At the ML-r2SCAN meta-GGA level, Ir$_{3}$S$_{8}$ (space group R$\bar{3}$) shows an interband ε2 (3 eV) of 13.6.
According to ML-r2SCAN+rVV10, Bi$_{2}$GaMg$_{3}$ (space group C2/m) has an interband ε2 (3 eV) of 21.3.
According to ML-r2SCAN meta-GGA, Ge$_{2}$YSrSe$_{4}$ (space group P2/m) has an interband ε2 (3 eV) of 9.7.
According to ML-r2SCAN meta-GGA, Co$_{5}$Ta$_{4}$Cu (space group P4/mmm) has an interband ε2 (3 eV) of 22.0.
According to ML-r2SCAN+rVV10, In$_{2}$La$_{5}$Te$_{2}$ (space group Cmce) has an interband ε2 (3 eV) of 8.0.
According to ML-r2SCAN meta-GGA, Sn$_{2}$RuSc$_{6}$ (space group P$\bar{6}$2m) has an interband ε2 (3 eV) of 14.6.
At the ML-r2SCAN meta-GGA level, Y$_{7}$Ni$_{7}$Te$_{2}$Pt$_{8}$ (space group P$\bar{3}$m1) shows an interband ε2 (3 eV) of 12.3.
According to ML-r2SCAN meta-GGA, GaPdIrHf (space group I$\bar{4}$m2) has an interband ε2 (3 eV) of 17.3.
At the ML-r2SCAN+rVV10 level, DyY5Te6 (space group P1) shows an interband ε2 (3 eV) of 2.29.
According to ML-r2SCAN meta-GGA, Sc$_{4}$CuN$_{3}$ (space group P6$_{3}$/mmc) has an interband ε2 (3 eV) of 5.90.
According to ML-r2SCAN meta-GGA, Ag$_{2}$Cu$_{3}$Pd$_{6}$ (space group R$\bar{3}$m) has an interband ε2 (3 eV) of 9.8.
According to ML-r2SCAN meta-GGA, Ti$_{8}$C$_{3}$Sb$_{3}$S$_{2}$ (space group P$\bar{3}$m1) has an interband ε2 (3 eV) of 10.8.